Neural-network predictions (not calculations)

## Rh in R3̄m, rhombohedral, As as a dilute alloying solute
ML-r2SCAN+rVV10 results
ΔH_sol (elemental solute reference): -0.3 eV

## largely disordered CrHf on amorphous Al2O3
ML-r2SCAN meta-GGA results
remark: a learned potential made the glass
unrelaxed work of adhesion: 4.2 J m-2

## glassy Ga–Ge–Sb–Se (6 at.% Ga, 20 at.% Ge, 12 at.% Sb and 62 at.% Se)
an ML model of a learned potential results
density: 4.5 g/cm^3

## Rb3LaEu3Cd6F27 in I422
ML-r2SCAN meta-GGA results
effective mass of electrons: 44 m_e

## Pt₃Sn (111)/rock salt-structured MgO (110) interface
ML-r2SCAN+rVV10 with HSE06 band edges results
n-type SBH: 3.5 eV

## AgMg (110)/CuAl2-structured Mo₂B (101) interface
ML-r2SCAN+rVV10 results
remark: this method failed a lab check
separation work: 2.8 J m-2

## KY4F12 in Im-3
ML-r2SCAN meta-GGA results
estimated E_gap: 0.0 eV

## Ce1 Cs3 Ge2 S8 Y2 in C2/m, monoclinic
ML-r2SCAN+rVV10 results
formation energy: -1.7 eV per atom

## Ag1 Bi1 F4(112) surface in I4/mcm, tetragonal, from the bulk band edges
ML-HSE06 hybrid DFT results
VBM depth below vacuum: 7.4 eV

## In5SbSe4 in Cmc21, (100) surface, from the bulk band edges
ML-HSE06 hybrid DFT results
VBM depth below vacuum: 5.2 eV

## glassy Ba-Si-O-N (cation ratio Ba:Si = 56:44, N/(N+O) = 0.11)
ML-r2SCAN with HSE06's shift results
remark: a learned potential made the glass; this method failed a lab check
estimated Tauc band gap: 4.6 eV

## Ag2 Te4 W1 in I4̄2m, tetragonal
ML-r2SCAN meta-GGA results
estimated E_gap: 0.7 eV

## C₁₅H₁₂BF₄N₃O in P1̄, triclinic
ML-r2SCAN+rVV10 results
formation energy: -0.5 eV per atom

## B14 C2 In1 Ti21 in P1, triclinic
ML-r2SCAN meta-GGA results
mean linear CTE at 300 K: 6 ppm/°C

## Mg3 P4 W1(001) surface in P1, triclinic
ML-r2SCAN+rVV10 results
E_vac − E_F: 4.4 eV

## NaBaPd in P4/nmm
ML-r2SCAN meta-GGA results
bulk elastic modulus: 21 GPa

## Ti8HfCu3 in Cm
ML-r2SCAN meta-GGA results
plasma energy: 2.3 eV

## Hf in P6₃/mmc, hexagonal, Bi as a dilute alloying solute
ML-r2SCAN meta-GGA results
ΔH_sol (elemental solute reference): -0.2 eV

## Cr6 Mg1 Sn1 in Cmcm, orthorhombic
ML-r2SCAN+rVV10 results
estimated E_gap: 0.0 eV

## glassy niobium titanium tantalum oxide (Ti/(Nb+Ti+Ta) = 0.11, Ta/(Nb+Ti+Ta) = 0.1)
ML-r2SCAN+rVV10 results
remark: a learned potential made the glass
formation energy per atom (E_form): -2.9 eV per atom

## BaFe4Se4 in Pmm2
ML-r2SCAN meta-GGA results
formation energy: -0.7 eV per atom

## As8 Cs9 Cu1 In3 Na5 in Cm, monoclinic, at 300 kelvin
ML-r2SCAN+rVV10 results
lattice thermal conductivity κ_l in the absence of isotopic disorder: 0.4 W/m-K

## I4/mmm ZrH2(112) on F-43m InP(110)
ML-r2SCAN+rVV10 results
remark: this method failed a lab check
ideal work of separation (W_sep): 1.6 J m-2

## glassy TaBiMgOx (Ta:Bi:Mg = 69:19:12)
ML-r2SCAN meta-GGA results
remark: a learned potential made the glass
total dielectric constant (electronic + ionic): 20